# Surrogate-model predictions for materials that may not exist (not simulated directly)

compound  space group  case  functional  remark  result
GaZrN2  P4/mmm  -  ML-DFT (r2SCAN)  -  modulus of rigidity (G) 97 GPa
amorphous Al58La18Ta16Si8 oxide  -  -  ML-DFT (r2SCAN)  a learned potential made the glass  ΔE_form -3.2 eV per atom
crystalline La3Si on amorphous HfO2 with 4.5 O/nm² between them  -  -  ML-DFT (r2SCAN)  a learned potential made the glass  work of separation W_sep without relaxation 3.5 J m⁻²
Au1 Ge1 Zr2  #11  -  ML-DFT (r2SCAN)  -  Drude plasma energy ħΩ_p 3.3 eV
Cmce P(010) on Fm-3m BaTe(100)  -  -  ML-r2SCAN+rVV10  this method failed a lab check  interfacial work of separation 0.3 J m⁻²
Ca2 Se4 Ti1  #13  (100) face  ML-DFT (r2SCAN)  -  E_surf 0.3 J m⁻²
C2/m As2Te3(100) on P42/mnm SnO2(100)  -  -  ML-r2SCAN+rVV10  this method failed a lab check  interfacial work of separation 0.3 J m⁻²
In2O3-SnO2-Y2O3 glass (molar ratio 39.8:49.6:10.5)  -  -  ML-r2SCAN+rVV10  a learned potential made the glass  density (d) 6.6 g/cm^3
As9 Os1 Ta30  #12  -  ML-DFT (r2SCAN)  -  predicted band gap 0.0 eV
Hg0.25Zn0.5625Cd0.1875S0.5625Se0.25Te0.1875/AlAs heterojunction, (001) orientation, at the in-plane lattice constant of GaAs  -  -  ML-HSE06+SOC  this method failed a lab check  VBO (Hg0.25Zn0.5625Cd0.1875S0.5625Se0.25Te0.1875 relative to AlAs) -0.1 eV
Ca1 F4 Zn1  #14  -  ML-DFT (r2SCAN)  without LO-TO splitting  maximum zone-center phonon frequency (no LO-TO splitting) 495 cm-1
AlZr–a-HfSiO4 interface, interfacial oxygen 7 nm⁻²  -  -  ML-DFT (r2SCAN)  a learned potential made the glass  work of separation W_sep without relaxation 1.9 J m⁻²
Cu3VSe4(110) [P-43m] covered by NiF2(110) [P4_2/mnm]  -  -  ML-r2SCAN+rVV10 with HSE06 band edges  -  VBO (NiF2 relative to Cu3VSe4) -3.2 eV
amorphous Ge19Si67Te14  -  -  ML-r2SCAN+rVV10  a learned potential made the glass  tensile modulus 76 GPa
amorphous Ta53Si47 oxynitride with 39% N  -  -  ML-DFT (r2SCAN)  a learned potential made the glass  predicted E_gap (incl. tail states) 2.3 eV
AcFeO3  Pnma  -  ML-HSE06, on the structure from r2SCAN+U  -  high-frequency dielectric constant ε_∞ 5.1
O5 Sb2 Sn2  #4  -  ML-r2SCAN+rVV10  -  predicted band gap 0.0 eV
Co2 K1 La2 Mn1 O8  #14  -  ML-hybrid DFT (HSE06)  -  predicted band gap 1.3 eV
Mg5 Na1 O12 Sr5 Y1  #5  -  ML-DFT (r2SCAN)  -  modulus of rigidity (G) 69 GPa
Ag1 C1 F5 O1 Se1  #62  (201) face  ML-r2SCAN+rVV10  -  E_surf 0.2 J m⁻²
interface between ZrPt3 and Ga2AsSb(001)  -  -  ML-DFT (r2SCAN)  -  interfacial energy γ 0.8 J m⁻²
Al2 B1 N3  #8  N monovacancy (V(N))  ML-hybrid DFT (HSE06)  further charges may be stable  trap level E_t − E_v (0/1-) 4.5 eV
LiUO2(PO4)  P-1  neutral O vacancy, O-rich  ML-DFT (r2SCAN)  -  E_f 3.9 eV
In(101) on Sc-ended ScB2(11−21) (aluminium diboride structure)  -  -  ML-r2SCAN+rVV10  this method failed a lab check  interfacial work of separation 1.7 J m⁻²